Surrogate-model predictions

Within ML-estimated HSE06, the Cd-on-Ga substitution next to the Nb_Ga substitutional defect in wurtzite GaN [P63mc] (remark: shallow levels aren't counted) is found to have a thermodynamic charge transition level (+1/0) from the valence band of 2.54 eV. A complex of substitutional Mg on the Hf sublattice and Te substituting for O in monoclinic HfO2 was studied in estimated HSE06 (remark: shallow levels aren't counted), where its +6/+4 thermodynamic level (from VBM) equals 0.6 eV.